Estimated by a model fitted to DFT

Within ML-HSE06, Zr substituting for Si beside Ga at an O site in α-quartz SiO2 is found to have a binding energy at E_F = the conduction band's bottom of 0.07 eV.

Within ML-HSE06, the N_O-Sn_Hf pair in monoclinic HfO2 is found to have a binding energy for E_F pinned at the host's own trapped hole's level of 0.23 eV.